Compound, Theory, n-type barrier height [eV]
Ru(0001) on BeAl2O4(101) (olivine structure), ML-r2SCAN+rVV10 with HSE06 band edges, 4.71
Fe(110)/B-type pentoxide-structured Ta2O5(100), ML-r2SCAN+rVV10 with HSE06 band edges, 1.04
Rh(001)/berlinite-structured GaPO4(01−12), ML-r2SCAN+rVV10 with HSE06 band edges, 2.71
W(110)/cubic perovskite-structured KMgF3(110), ML-r2SCAN+rVV10 with HSE06 band edges, 3.19